Wherever a method is named below, the value is a machine-learned estimate of what it would give, not a calculation or measurement. Some random noise has been added.

What does ML-predicted r2SCAN give for the dopant segregation energy of a single Mg atom replacing Ge located at the germanium (001)/chromium (bcc) boundary (remark: an idealized interface)? -2.2 eV.
As for substitutional P on the Si site at the silicon (110) face beneath a layer of HfGe (remark: an idealized interface), the interfacial segregation energy (energy at the preferred interface site, taking the semiconductor interior as zero) with ML-predicted r2SCAN comes out at about -1.3 eV.
Going by ML-predicted r2SCAN, the segregation energy (final minus initial energy as the dopant leaves the semiconductor interior for the best interface site) for one P atom in place of a host Ge atom at the interface between amorphous Tm0.9Zn0.1O1.45 and germanium (001) (remark: an idealized interface; a learned potential made the glass) should be -3.03 eV.
Method: ML-predicted r2SCAN; property: best-site segregation energy (interface minus semiconductor interior); structure: a single C atom replacing Si sitting between the TiNi2Ga (relaxed from COD 1522461) film and the silicon (111) surface (remark: an idealized interface); value: about 0.43 eV.
